Within ML-r2SCAN+rVV10, amorphous Si58Al33B9 oxynitride with 23% N (remark: a learned potential made the glass) is found to have a formation energy of -2.49 eV/atom.

amorphous Ca0.6Hf0.4O1.4 on a Si substrate was studied in ML-r2SCAN with hybrid band edges (remark: a learned potential made the glass; this method failed a lab check), where its electron barrier equals 1.52 eV.

Y3Ti12Al8Ge6C8 [P312] was studied in ML-r2SCAN meta-GGA, where its phonon-limited resistivity at 300 K equals 36.9 μΩ cm.

Ta3Zn2Ru2Rh4 [I4/mmm, #139] was studied in ML-r2SCAN meta-GGA, where its bulk modulus equals 235 GPa.